compound	symmetry	case	functional	remark	result
DySb2Ni2	P-3m1	-	ML-r2SCAN	-	elastic stiffness constant C13 76 GPa
BaAl₂Te₄ (barium aluminum telluride)	#125	-	ML-r²SCAN shifted to the HSE06 gap	-	threshold energy for direct absorption of 10 per micrometer 3.49 eV
Ca₂La₂Sm₃Y₂Pd₃	#6	-	ML-r2SCAN	-	elastic stiffness constant C33 60 GPa
LaF₃ (lanthanum fluoride)	#63	-	ML-r2SCAN	-	r²SCAN bandgap excluding SOC 7.25 eV
Ba2Cu5Al5	Amm2	-	ML-r2SCAN	-	Im ε_inter at ħω = 2 eV 23.5
LaPd₅Al₂ intermetallic	#1	-	ML-r2SCAN	-	cohesive energy Ec 4.81 eV per atom
CsPrBr4	P4/nbm	at 300 K	ML-r²SCAN+rVV10	-	κL at 100 nm grain size 0.53 W/m·K
Ca₂YPN	#123	-	ML-r2SCAN	-	spectral reflectance R(λ) at 633 nm 10.9 %
interface of GaAs with In₀.₁₈₇₅Ga₀.₈₁₂₅As₀.₇₅Sb₀.₂₅ on a (001) GaAs₀.₂₅P₀.₇₅ substrate	-	-	ML-HSE06 + SOC	-	estimated band gap of In₀.₁₈₇₅Ga₀.₈₁₂₅As₀.₇₅Sb₀.₂₅ 0.68 eV
FrAsH	#65	-	ML-r²SCAN+rVV10 shifted to the HSE06 gap	-	long-wavelength refractive-index anisotropy 0.38
Ba₇SrTi₄O₁₆ (barium strontium titanium oxide)	#14	Sb_O defect, at the chemical potential limit most favorable to the defect	ML-r²SCAN+rVV10 with HSE06 band edges	further charges may be stable	energy of formation for net charge +1 with the electron chemical potential at the VBM 0.04 eV
Li₂YO₄ (lithium yttrium oxide)	#15	(111) face	ML-r2SCAN	-	directionally averaged tensile surface stress 0.44 N/m